Output of a DFT surrogate for materials that may not exist (not simulated directly).

When amorphous Si55La45 oxide is calculated with ML-r2SCAN (remark: a learned potential made the glass), the energy of formation is -3.3 eV per atom.
When amorphous Sb59Sc41 oxynitride with 39% N is calculated with ML-r2SCAN (remark: a learned potential made the glass), the energy of formation is -1.7 eV per atom.
When melt-quenched amorphous Si0.8La0.2O1.312N0.392 is calculated with ML-r2SCAN (remark: a learned potential made the glass), the energy of formation is -2.6 eV per atom.
When amorphous Sb22Si24In17Te31Se6 is calculated with ML-r²SCAN+D3 (remark: a learned potential made the glass), the energy of formation is -0.1 eV per atom.
When amorphous As20Sb8Te54Se18 is calculated with ML-r²SCAN+D3 (remark: a learned potential made the glass), the energy of formation is 0.1 eV per atom.
When melt-quenched amorphous 52.7SiO2-37.4MgO-9.9Sc2O3 (mol%) is calculated with ML-r2SCAN (remark: a learned potential made the glass), the energy of formation is -3.1 eV per atom.
We ran ML-r2SCAN on amorphous Si83Mg17 oxynitride with 9% N (remark: a learned potential made the glass) and found that its energy of formation is -2.7 eV per atom.
When amorphous Mg64Al30Ta6 oxide is calculated with ML-r2SCAN (remark: a learned potential made the glass), the energy of formation is -2.9 eV per atom.